* ScAg2BF8 (P21, No. 4): ML-r²SCAN predicted E_gap 2.86 eV
* SrRu2Ge3 (Cmcm, No. 63): ML-r²SCAN predicted E_gap 0.00 eV
* BaCu(SeO3)2 (C2/c): ML-r²SCAN predicted E_gap 1.71 eV
* CaIrZnSi2 (I-4m2): ML-r²SCAN predicted E_gap 0.00 eV
* Sr6GaSi2 (Immm, No. 71): ML-r²SCAN predicted E_gap 0.00 eV
* germanium selenide (P321, No. 150): ML-rev-vdW-DF2 predicted E_gap 0.57 eV
* Y5SbSe4 (I4/mmm, No. 139): ML-r²SCAN+rVV10 predicted E_gap 0.00 eV
* IrRuZn4 (F-43m, No. 216): ML-r²SCAN predicted E_gap 0.00 eV
* NbMn2Si (P42/n, No. 86): ML-GGA-PBEsol predicted E_gap 0.00 eV
* ordered Mg1.8Zn1.2AlMo (C2/m, No. 12): ML-r²SCAN predicted E_gap 0.00 eV
* MgCu2Ag (Fm-3m): ML-r²SCAN predicted E_gap 0.00 eV
* La2Rh2Pt4P (I4/mmm, No. 139): ML-r²SCAN predicted E_gap 0.00 eV
* Sr8ZrTi7O24 (I4mm): ML-r²SCAN predicted E_gap 2.36 eV
* La3Au3Al8 (C2/m, No. 12): ML-r²SCAN predicted E_gap 0.00 eV
* Ta2Ir5Si (Pmm2, No. 25): ML-r²SCAN predicted E_gap 0.00 eV
* Al3ZnIr4 (P321): ML-r²SCAN predicted E_gap 0.00 eV
* Y4Cu3Si2Sb2Te5 (Pmmn, No. 59): ML-r²SCAN predicted E_gap 0.00 eV
* Mn3In3SnSbO12 (R3, No. 146): ML-r²SCAN+U predicted E_gap 0.96 eV
* Eu3Te2 (P4/mbm, No. 127): ML-r²SCAN+rVV10 predicted E_gap 0.00 eV
* Ag6SiF12 (R-3): ML-r²SCAN predicted E_gap 0.00 eV
* RbKPd4 (F-43m): ML-r²SCAN predicted E_gap 0.00 eV
* BaLa2O2 (P3m1): ML-r²SCAN predicted E_gap 0.00 eV
* CaBa11O24 (C2/m, No. 12): ML-r²SCAN+U predicted E_gap 2.82 eV
* Y6Ge7AsPd4 (C2, No. 5): ML-r²SCAN predicted E_gap 0.00 eV